Surrogate-model predictions

With ML-predicted r2SCAN+rVV10, we obtain for a film of cubic RhSi(100) on ZrSi2-type HfGe2(010) an ideal work of separation of 2.8 J m-2.
With ML-predicted r2SCAN+rVV10, we obtain for a film of cubic KZnF3(110) on cubic MgSe(100) an ideal work of separation of 0.7 J m-2.
Calculations on a film of marcasite-type OsSb2(010) on α-BiNbO4(010) with ML-predicted r2SCAN+rVV10 yield an ideal work of separation of 0.7 J m-2.
With ML-predicted r2SCAN+rVV10, we obtain for a film of tetragonal Ta2Se(001) on cubic PtAl(100) an ideal work of separation of 0.9 J m-2.
Calculations on Pm-3m SrTl(110) on Fm-3m Rb2S(110) with ML-predicted r2SCAN+rVV10 (remark: this method failed a lab check: work of separation) yield an ideal work of separation of 0.8 J m-2.
Calculations on P4/mmm MnGa(001) on I4/mcm Hf2Ge(101) with ML-predicted r2SCAN+rVV10 yield an ideal work of separation of 3.2 J m-2.
With ML-predicted r2SCAN+rVV10, we obtain for a film of fcc Cu(100) on hexagonal YB2(10-10) an ideal work of separation of 4 J m-2.
With ML-predicted r2SCAN+rVV10, we obtain for a film of cubic LaPd3(100) on tetragonal InGaAs2(001) [zincblende (100)] (remark: this method failed a lab check: work of separation) an ideal work of separation of 2 J m-2.
Calculations on the V2C(111)/Pb(001) interface with ML-predicted r2SCAN+rVV10 (remark: this method has passed no lab check, and failed one on pairs that react) yield an ideal work of separation of 2 J m-2.
With ML-predicted r2SCAN+rVV10, we obtain for Pm-3m BaNbO3(110) on I-42d CuAlSe2(101) (remark: this method failed a lab check: work of separation) an ideal work of separation of 1 J m-2.
With ML-predicted r2SCAN+rVV10, we obtain for a film of orthorhombic HfTe5(010) on hexagonal Sc5Ge3(0001) an ideal work of separation of 1.9 J m-2.
Calculations on a film of rhombohedral Sb2TeSe2(0001) on rhombohedral NdAlO3(0001) with ML-predicted r2SCAN+rVV10 yield an ideal work of separation of 0.3 J m-2.
Calculations on Pm-3m CoAl(110) on R-3 CaSnO3(10-14) with ML-predicted r2SCAN+rVV10 (remark: this method failed a lab check: work of separation) yield an ideal work of separation of 1.9 J m-2.
Calculations on a film of cubic TiW(110) [bcc (110)] on cubic BeSe(110) with ML-predicted r2SCAN+rVV10 (remark: this method failed a lab check: work of separation) yield an ideal work of separation of 2 J m-2.
With ML-predicted r2SCAN+rVV10, we obtain for a film of TaN(10-10) (P-62m) on cubic ZnSe(110) (remark: this method failed a lab check: work of separation) an ideal work of separation of 1.7 J m-2.
Calculations on Al(001) on LaInO3(001) (orthorhombic perovskite structure) with ML-predicted r2SCAN+rVV10 (remark: this method failed a lab check: a work of adhesion's change between two substrates) yield an ideal work of separation of 2.1 J m-2.
Calculations on a film of scheelite-type SrZnF4(101) on trigonal MgAl2C2(10-11) with ML-predicted r2SCAN+rVV10 yield an ideal work of separation of 1.7 J m-2.
Calculations on Pnma ZrGe(001) on P63/mmc Nd(0001) with ML-predicted r2SCAN+rVV10 yield an ideal work of separation of 2.3 J m-2.
With ML-predicted r2SCAN+rVV10, we obtain for a film of tetragonal Bi2O2Se(112) on cubic CdF2(111) an ideal work of separation of 0.6 J m-2.
Calculations on Imma BaPbO3(110) on Pnma LaYO3(110) with ML-predicted r2SCAN+rVV10 yield an ideal work of separation of 2.7 J m-2.
With ML-predicted r2SCAN+rVV10, we obtain for a film of rhombohedral LaCuO2(01-12) on rhombohedral KPrO2(0001) an ideal work of separation of 0.7 J m-2.
Calculations on a film of cubic BaNbO3(110) on rhombohedral NaInSe2(10-14) with ML-predicted r2SCAN+rVV10 (remark: this method failed a lab check: work of separation) yield an ideal work of separation of 0.7 J m-2.
Calculations on Im-3m Li(110) on I-42m V3S(110) with ML-predicted r2SCAN+rVV10 yield an ideal work of separation of 1.6 J m-2.
With ML-predicted r2SCAN+rVV10, we obtain for I4/m Hf5Te4(110) on Fm-3m NaCl(100) (remark: this method failed a lab check: work of separation) an ideal work of separation of 0.4 J m-2.
With ML-predicted r2SCAN+rVV10, we obtain for a film of hexagonal LaGa2(10-12) on L21 Co2FeAl(110) an ideal work of separation of 2.5 J m-2.
Calculations on a film of Td-TaIrTe4(001) on orthorhombic YGe(010) with ML-predicted r2SCAN+rVV10 yield an ideal work of separation of 1.2 J m-2.
With ML-predicted r2SCAN+rVV10, we obtain for a film of hexagonal Ti2GaC(0001) on TiO2(101) (P42/mnm) (remark: this method failed a lab check: work of separation) an ideal work of separation of 3.7 J m-2.
Calculations on Fd-3m LuRh2(100) on P4/nmm BiOBr(001) with ML-predicted r2SCAN+rVV10 (remark: this method failed a lab check: work of separation) yield an ideal work of separation of 0.8 J m-2.
Calculations on the LiYF4(101)/Al(001) interface with ML-predicted r2SCAN+rVV10 (remark: this method failed a lab check: a work of adhesion's change between two substrates) yield an ideal work of separation of 0.4 J m-2.
Calculations on a film of rhombohedral Ti5Al2C3(0001) on cubic ScS(100) with ML-predicted r2SCAN+rVV10 yield an ideal work of separation of 2.4 J m-2.
Calculations on a film of cubic Mg2Sn(111) on cubic ZnSe(110) with ML-predicted r2SCAN+rVV10 yield an ideal work of separation of 0.6 J m-2.
With ML-predicted r2SCAN+rVV10, we obtain for a film of cubic GaP(110) on orthorhombic SrBi2Ta2O9(100) an ideal work of separation of 0.9 J m-2.